Surrogate-model predictions

{"compound": "rhombohedral MoS2(0001)/stannite-type Cu2CdSnTe4(103) junction", "method": "ML-estimated r2SCAN+rVV10", "work of separation per unit area [J/m2]": 0.19}
{"compound": "orthorhombic MoGe2(101)/wurtzite-stannite Cu2HgSiSe4(110) junction", "method": "ML-estimated r2SCAN+rVV10", "remark": "this method failed a lab check: work of separation", "work of separation per unit area [J/m2]": 1.33}
{"compound": "tetragonal TiAl3(001)/cubic RbBr(100) junction", "method": "ML-estimated r2SCAN+rVV10", "remark": "this method failed a lab check: work of separation", "work of separation per unit area [J/m2]": 0.36}
{"compound": "hexagonal MnSb(10-10)/rhombohedral KPrS2(10-14) junction", "method": "ML-estimated r2SCAN+rVV10", "remark": "this method failed a lab check: work of separation", "work of separation per unit area [J/m2]": 0.43}
{"compound": "tetragonal ZrSiS(001)/γ-Ni(100) junction", "method": "ML-estimated r2SCAN+rVV10", "work of separation per unit area [J/m2]": 2.6}
{"compound": "cubic ScAs(100)/tetragonal Zr2Si(101) junction", "method": "ML-estimated r2SCAN+rVV10", "work of separation per unit area [J/m2]": 1.72}
{"compound": "tetragonal TaRu(110)/tetragonal ZnGeP2(101) junction", "method": "ML-estimated r2SCAN+rVV10", "remark": "this method failed a lab check: work of separation", "work of separation per unit area [J/m2]": 2.88}
{"compound": "monoclinic Ta6S(10-1)/cubic CdS(110) junction", "method": "ML-estimated r2SCAN+rVV10", "remark": "this method failed a lab check: work of separation", "work of separation per unit area [J/m2]": 1.76}
{"compound": "cubic CoSi(110)/hexagonal Co(10-11) junction", "method": "ML-estimated r2SCAN+rVV10", "work of separation per unit area [J/m2]": 3.94}
{"compound": "orthorhombic Pt2Ge3(100)/cubic perovskite RbCaF3(110) junction", "method": "ML-estimated r2SCAN+rVV10", "remark": "this method failed a lab check: work of separation", "work of separation per unit area [J/m2]": 0.74}
{"compound": "cubic TiC(100)/cubic TlBr(110) junction", "method": "ML-estimated r2SCAN+rVV10", "remark": "this method failed a lab check: work of separation", "work of separation per unit area [J/m2]": 0.51}
{"compound": "tetragonal MoO2(101)/hexagonal YB2(11-20) junction", "method": "ML-estimated r2SCAN+rVV10", "work of separation per unit area [J/m2]": 2.75}